# A fitted model's guesses for materials that may not exist

When Cu<sub>3</sub>Au(111)/1L phosphorene is calculated with ML-r2SCAN+rVV10, the work of separation without relaxation is 1.22 J m-2.

When Al migration by the interstitial mechanism in Al7Ga7BP15 in C2/c (charge: 3, path: the easiest) is calculated with ML-r2SCAN on a learned potential's paths, the migration barrier is 1.17 eV.

We ran ML-r2SCAN+rVV10 on glassy Y<sub>2</sub>O<sub>3</sub>-doped HfO<sub>2</sub> (9.9 mol% Y<sub>2</sub>O<sub>3</sub>) (remark: a learned potential made the glass) and found that its density (d) is 8.78 g cm⁻³.

We ran ML-RPBE on the (201) Nd<sub>3</sub>Ni<sub>2</sub>Al<sub>5</sub> surface in P4/mbm, tetragonal and found that its DFT-RPBE adsorption energy E<sub>ads</sub> of H is -0.69 eV.